Properties predicted by machine learning for materials that may not exist (not calculations).

an ML model of a dielectric-dependent hybrid + spin-orbit coupling run on LaInO3/NaSbO3 on BaTiO3(001) (remark: this method failed a lab check) finished: valence band discontinuity ΔEv (positive if higher in the first layer) = 0.77 eV
ML-r2SCAN+rVV10 with HSE06 band edges run on 1L WSSe (S side down) contacted by Y(0001) (remark: this method failed a lab check) finished: n-SBH = 0.61 eV
ML-r2SCAN meta-GGA run on beta-Co, aluminum dissolved at low concentration finished: solution enthalpy referenced to the pure solute element = -0.96 eV
ML-r2SCAN meta-GGA run on Bi4Sn3Te4 in R-3m, #166 finished: ΔHf = -0.15 eV per atom
ML-r2SCAN+U run on MnSiF6 in R-3, (0001) surface finished: E_surf = 0.61 J/m2
ML-HSE06 hybrid DFT run on In12Ga11Si2P23 in P1, #1, (110)-oriented surface, from the bulk band edges finished: ionization energy = 5.15 eV
an ML model of the study of adsorption in HSE06 (starting from r2SCAN's structures) run on CrNi6Au in P4/mmm, #123, (110)-oriented surface finished: HSE06 adsorption energy of H = -0.80 eV
ML-r2SCAN+rVV10 run on a-TiO2-ZnO-Nb2O5 (molar ratio 62.4:30.1:7.5) (remark: a learned potential made the glass) finished: energy of formation ΔEf = -2.88 eV per atom
an ML model of a dielectric-dependent hybrid + spin-orbit coupling run on K0.5Na0.5NbO3/LaAl0.75Lu0.25O3 interface, coherently strained to (001)-oriented Ba0.5Pb0.5TiO3 (remark: this method failed a lab check) finished: valence band discontinuity ΔEv (positive if higher in the first layer) = -0.17 eV
ML-r2SCAN meta-GGA run on CsTlBa5Nb8O26 in P4/mmm, #123 finished: ΔHf = -3.01 eV per atom
ML-r2SCAN+rVV10 with HSE06 band edges run on Al3Sc(111)/CaF2(111) interface finished: n-SBH = 2.95 eV
an ML model of a dielectric-dependent hybrid + spin-orbit coupling run on SrSnO3/AgSbO3 interface, coherently strained to (001)-oriented AgTaO3 (remark: this method failed a lab check) finished: valence band discontinuity ΔEv (positive if higher in the first layer) = -1.27 eV
ML-r2SCAN meta-GGA run on ZnNi5 in Cmmm, #65 finished: K0 = 200 GPa
ML-r2SCAN+rVV10 run on F-43m ScPtSb(110)/P42/mnm SnO2(100) interface, coincidence cell 2 (remark: this method failed a lab check) finished: work of separation (WoS) = 1.92 J/m2
ML-r2SCAN+rVV10 run on P-3m1 TiSe2(0001)/Cmcm Zr3AlN(010) interface (remark: this method failed a lab check) finished: work of separation (WoS) = 2.64 J/m2
ML-r2SCAN, quasi-harmonic to first order run on LaBeNiAs2 in I-4m2, #119 finished: direction-averaged linear expansion coefficient αL(300 K) computed with the r2SCAN functional = 13.3 10⁻⁶/K
ML-DFT (PBEsol) run on Pt3HgCd2 in Cmmm, #65, (011)-oriented surface finished: E_surf = 1.24 J/m2
ML-r2SCAN with HSE06 band edges run on NbGa3/InGaAs2(001) metal-semiconductor junction (remark: this method failed a lab check) finished: n-SBH = -0.08 eV
ML-r2SCAN+rVV10 run on Fd-3m MgIn2S4(100)/P3121 GeO2(10-10) interface (remark: this method failed a lab check) finished: work of separation (WoS) = 1.78 J/m2
ML-r2SCAN meta-GGA run on BaNi2Sn in Pnma, #62 finished: estimated energy gap = 0.00 eV
ML-DD-RSH-CAM run on Ba2Sr2O(O2)3 in P4/m, Sr on Ba's site (remark: further charges may be stable) finished: acceptor ionization energy (0/−) = 4.51 eV
an ML model of the study of a defect (r2SCAN, against HSE06's band edges) run on YInO3 in P63cm, #185, Zn substitutional on In (remark: further charges may be stable) finished: ΔEf of the defect at midgap under optimal growth conditions for its formation = 0.92 eV
ML-r2SCAN meta-GGA run on Mg4CTe in P-3m1 finished: ΔHf = -0.16 eV per atom
ML-HSE06 hybrid DFT run on Y3ScS6 in R3, #146, (10-11)-oriented surface, from the bulk band edges finished: ionization energy = 6.87 eV